In place of calculations or measurements, all entries below give a machine-learned model's estimate of what the named method would yield. Some random noise has been added.

Question: For the iron–rhenium complex (FeTi–ReTi) in anatase (titanium(IV) oxide), what is the E_bind (positive = bound) for neutral pair from neutral constituents in surrogate HSE06? Answer: about 1.7 eV.
The entry for a nearest-neighbor $\mathrm{Cu_{Ga}}$–$\mathrm{Au_{i}}$ pair in beta-gallium oxide records the surrogate HSE06 binding energy E$_{b}$ (neutral pair from neutral constituents, positive if bound) as 1.2 eV.
Surrogate HSE06 puts the binding energy (positive if they attract) (between neutral defects) for a complex of a substitutional H impurity at the O site and Hf in an interstitial position in magnesia (MgO) at about 3.46 eV.
Turning to single-layer WSe2 with the F-on-Se substitution sitting right next to F on the Se sublattice (remark: all defects neutral), the surrogate HSE06 defect-pair binding energy amounts to about 1.46 eV.
Question: For the rhenium-carbon pair (Re_Cu–C_O) in cuprite dicopper oxide, what is the binding energy E_b (energy released on pairing) for neutral pair from neutral constituents in surrogate HSE06? Answer: about 2.87 eV.
Note that the surrogate HSE06 pairing energy (neutral pair from neutral constituents, energy cost of separating the pair) for a silver–hafnium defect pair (Agᵢ–Hfᵢ) in molybdenite (molybdenum disulfide) (#194) is 0.54 eV.
For a defect pair of a tin vacancy defect and a palladium-on-tin substitution in rutile tin dioxide, we find the surrogate HSE06 pairing energy for neutral pair from neutral constituents (energy cost of separating the pair) to be 0.8 eV.
Surrogate HSE06 puts the binding energy (positive if they attract) (between neutral defects) for a vacancy–Pt defect pair (VAs–PtIn) in CuAu-type InGaAs2 (long-range-ordered alloy) at 0.61 eV.
Evaluating the complex binding energy for neutral defects (isolated defects minus complex) for a defect pair of a Nb interstitial defect and a Pt interstitial defect (Nbᵢ–Ptᵢ) in zircon (ZrSiO₄) with surrogate HSE06 gives 2.78 eV.
Surrogate HSE06 puts the binding energy (positive if they attract) (between neutral defects) for interstitial Nb adjacent to O-site Sb in quartz (SiO2) (P3221) at 4.6 eV.
Our surrogate HSE06 estimate of the binding energy (positive if they attract) (between neutral defects) for P on S's site next to interstitial Ag in 2H-WS2 (P63/mmc) is 1.67 eV.
The table lists the surrogate HSE06 binding energy (positive if they attract) (between neutral defects) for a Sb-on-Zn substitution next to a Re-on-Zn substitution in zinc oxide as about 1.4 eV.
Next is the Cl_{F}-H_{i} associate in CaF2 (Fm-3m), where surrogate HSE06 puts the complex binding energy for neutral pair from neutral constituents (energy cost of separating the pair) at 0.13 eV.
The surrogate HSE06 binding energy (cost of moving the two defects far apart, all species neutral) for the first-neighbour pair formed by an adsorbed Ru atom and As on the Mo sublattice in single-layer MoSe2 is 3.4 eV.
For a defect pair of interstitial Cl and a Be dopant on a Ti site in tetragonal strontium titanate (I4/mcm), the E_bind (energy cost of separating the pair) for neutral pair from neutral constituents expected from surrogate HSE06 is 2.4 eV.
Note that the surrogate HSE06 binding energy Eb (neutral pair from neutral constituents, positive = bound) for P on O's site next to interstitial Sc in cubic Sc2O3 (Ia-3) is 3.47 eV.
The pair dissociation energy (energy needed to split the neutral pair into isolated neutral defects) that surrogate HSE06 assigns to the nearest-neighbour pair of the B_Mo substitutional defect and an adsorbed N atom in single-layer MoSe2 is 2.4 eV.
